Throughout this document, values are a machine-learned model's estimates of what the named functional would produce, not calculations or measurements. Some random noise has been added.

The ML-predicted HSE06 number for the pair binding energy of monolayer WS2 containing Bi on the W sublattice and the S adatom as nearest neighbours (remark: all defects neutral) is about 0.65 eV.
The entry for the complex formed when an extra Ta atom between lattice sites joins a vacancy whose nearest neighbours include two Zn in Ge (Fd-3m) (remark: all defects neutral) records the ML-predicted HSE06 interstitial trapping energy as 2.6 eV.
ML-predicted HSE06 puts the pair stabilization energy (energy saved by combining two neutral defects into a neutral complex) for an interstitial H atom in the first coordination shell of a vacancy on the O sublattice in litharge-type SnO at 1.7 eV.
The ML-predicted HSE06 data give the defect-defect binding energy for Se on a host lattice site and Ag on a host lattice site side by side in germanium (remark: all defects neutral) as 1.9 eV.
Here the work of separation (relaxed separated slabs minus the joined interface, per unit area, with the impurity on its preferred side) for an overlayer of Sn(100) on Hf-ended HfB2(0001) (aluminium diboride structure) with an amount of S equivalent to 1.30 ML at the buried interface (remark: not checked against measurements) is given by ML-predicted r2SCAN as about 0.3 J/m2.
The ML-predicted r2SCAN prediction for the solute segregation energy (energy with the dopant at its preferred interface site less that with it in the semiconductor) of the Al_i defect at the plane of contact between Hf2Si and SiGe(001) (remark: an idealized interface) is -2.8 eV.
We consider the TiN(001)/Al-ended 211 MAX-type V2AlC(0001) boundary decorated with N at an areal density of 12.8 nm^-2 (remark: not checked against measurements), for which the ML-predicted r2SCAN interfacial work of separation (both surfaces relaxed, impurity retained by the one that binds it more strongly) is about 1.6 J/m².
Our ML-predicted HSE06 estimate of the total neutral-cluster binding energy for a vacancy whose nearest neighbours include one Be and one Sb in germanium is about 2.4 eV.
Method: ML-predicted r2SCAN+rVV10; property: interfacial work of separation (both surfaces relaxed, impurity retained by the one that binds it more strongly); structure: the Sb(0001)/TiSi2(111) (C54 structure) interface with an amount of H equivalent to 3/4 ML (remark: this method has passed no lab check, and failed one on pairs that react); value: 0.5 J/m2.
The entry for silicon containing interstitial Mo attached to a single ZnV defect (remark: all defects neutral) records the ML-predicted HSE06 binding energy of the added interstitial as about 2.8 eV.
For bulk hexagonal BN with W on the B sublattice sitting right next to the Cu-on-B substitution, the ML-predicted HSE06 pairing energy (isolated neutral defects minus neutral pair, positive if bound) is 1.5 eV.
The ML-predicted HSE06 value of the neutral-state binding energy for As at a site normally held by O with C on the Hf sublattice as its nearest neighbour in polar orthorhombic HfO2 is 2.5 eV.
For an extra H atom between lattice sites held at a vacant site bordered by three Se in substitutional positions in Ge (Fd-3m), the ML-predicted HSE06 sequential binding energy (energy with which the preformed neutral cluster holds one further neutral interstitial) is 2.1 eV.
